{"formula": "Cu3ErS3", "sg": "R-3", "xc": "ML-HSEsol", "electronic dielectric constant": 7.51}
{"formula": "CaSrO2", "sg": "I41/amd", "xc": "ML-r²SCAN", "electronic dielectric constant": 3.50}
{"formula": "FeLaO3", "sg": "Imma", "xc": "ML-r2SCANh", "electronic dielectric constant": 5.43}
{"formula": "Ac6Sb2Te7H6Se3", "sg": "P-3", "xc": "ML-r²SCAN", "electronic dielectric constant": 8.8}
{"formula": "KLiPuSe3", "sg": "Cmcm", "xc": "ML-r²SCAN", "ε∞ (r2SCAN)": 6.55}
{"formula": "Be2SiS4", "sg": "Pmn21", "xc": "ML-r²SCAN", "ε∞ (r2SCAN)": 5.10}
{"formula": "Be5SeS4", "sg": "I-4m2", "xc": "ML-r²SCAN", "ε∞ (r2SCAN)": 5.07}
{"formula": "Mg2CuF6", "sg": "P42/mnm", "xc": "ML-HSE06", "electronic dielectric constant": 2.08}
{"formula": "ZrTi2O6", "sg": "Pca21", "xc": "ML-r²SCAN", "electronic dielectric constant": 5.98}
{"formula": "Ni3TeO6", "sg": "R3", "xc": "ML-HSE06", "electronic dielectric constant": 4.30}
{"formula": "Sr2GaAlSe5", "sg": "Cmc21", "xc": "ML-r²SCAN", "electronic dielectric constant": 6.09}
{"formula": "Al2Mg3S6", "sg": "R3", "xc": "ML-HSE06", "electronic dielectric constant": 3.91}
{"formula": "ScBiSe3", "sg": "R3m", "xc": "ML-r²SCAN", "electronic dielectric constant": 10.8}
{"formula": "Ti2CaO5", "sg": "P-3c1", "xc": "ML-HSE06", "electronic dielectric constant": 4.27}
{"formula": "MnCdTeO6", "sg": "C2/c", "xc": "ML-HSE06", "electronic dielectric constant": 4.52}
{"formula": "MgMoF8", "sg": "P2/c", "xc": "ML-HSE06", "electronic dielectric constant": 2.26}
{"formula": "CaScGa5Si3O16", "sg": "P63mc", "xc": "ML-r²SCAN", "electronic dielectric constant": 3.32}
{"formula": "Ag2Sr2O3", "sg": "Fdd2", "xc": "ML-HSE06", "electronic dielectric constant": 4.25}
{"formula": "ThH4As12", "sg": "Im-3", "xc": "ML-HSE06", "electronic dielectric constant": 12.4}
{"formula": "W3La2O12", "sg": "C2/c", "xc": "ML-r2SCAN+U", "electronic dielectric constant": 3.69}
{"formula": "Y3MnGaS7", "sg": "P63", "xc": "ML-r²SCAN", "ε∞ (r2SCAN)": 6.81}
{"formula": "NH4Al4IBr4", "sg": "Cm", "xc": "ML-r²SCAN", "ε∞ (r2SCAN)": 3.43}
{"formula": "CaNi(SiO3)2", "sg": "R-3", "xc": "ML-HSE06, on the structure from r2SCAN+U", "electronic dielectric constant": 3.00}
{"formula": "CaEr2SiSnB2S11", "sg": "P21", "xc": "ML-HSE06", "electronic dielectric constant": 5.68}